Machine-learning estimates, not calculations

When Na in place of one Hf atom beside N in place of one O atom in polar orthorhombic HfO2 (space group Pca21) is calculated with ML-estimated HSE06 (remark: shallow levels aren't counted), the +1/0 level relative to the VBM is 1.98 eV.